Values estimated by a neural network for materials that may not exist (not first-principles results):

We ran ML-r2SCAN+rVV10 with HSE06 band edges on Si on Sb's site in KSb [P21/c] (remark: further charges may be stable) and found that its charge-state transition level (0/-) referenced to the VBM is 0.84 eV. We ran ML-r2SCAN on CuBTe2 [I-42d] and found that its electronic contribution to the dielectric constant is 11.1. When a neutral V_Bi center in Ag2BiSbSe4 [Imma] (Bi-rich) is calculated with ML-r2SCAN, the ΔE_f is 1.04 eV. We ran ML-r2SCAN on Se2Y [C2/m] and found that its static relative permittivity is 13.8.